Estimates for ideal, clean interfaces

## Cmcm Hf3AlN (001)/Fm-3m LiI (111) interface
ML-predicted r²SCAN+rVV10 results
remark: this method failed a lab check: work of separation
W_sep: 0.88 J/m2

## Pm-3m FeRh (100)/Fm-3m AcH2 (110) interface
ML-predicted r²SCAN+rVV10 results
W_sep: 1.86 J/m2

## P63/mmc Be (10-11)/Fm-3m AgBr (111) interface
ML-predicted r²SCAN+rVV10 results
remark: this method failed a lab check: work of separation
W_sep: 1.07 J/m2

## I4/mcm TiSb2 (101)/Pnnm NiSb2 (010) interface
ML-predicted r²SCAN+rVV10 results
W_sep: 1.24 J/m2

## Pm-3m YAg (110)/Fd-3m Ca2Ta2O7 (110) interface
ML-predicted r²SCAN+rVV10 results
remark: this method failed a lab check: work of separation
W_sep: 1.39 J/m2

## Ima2 Ba2In2O5 (100)/I-42d AgInS2 (101) interface
ML-predicted r²SCAN+rVV10 results
W_sep: 1.99 J/m2

## Fm-3m AgCl (110)/Pm-3m KHgF3 (110) interface
ML-predicted r²SCAN+rVV10 results
W_sep: 0.56 J/m2

## P63/mmc Nb2GaC(10-10) on P2/c GdTaO4(010)
ML-predicted r²SCAN+rVV10 results
remark: this method failed a lab check: work of separation
W_sep: 0.85 J/m2

## I4/mcm Mo5Ge3(110) on F-43m GaSb(110)
ML-predicted r²SCAN+rVV10 results
remark: this method failed a lab check: work of separation
W_sep: 2.15 J/m2

## P21/m TaS3 (10-1)/Pm-3m MgPd (110) interface
ML-predicted r²SCAN+rVV10 results
W_sep: 0.91 J/m2

## Pnma SrSnO3 (001)/Fm-3m RbCl (110) interface
ML-predicted r²SCAN+rVV10 results
W_sep: 0.56 J/m2

## Fm-3m Pb(100) on P63/mmc GaS(0001)
ML-predicted r²SCAN+rVV10 results
remark: this method failed a lab check: work of separation
W_sep: 0.34 J/m2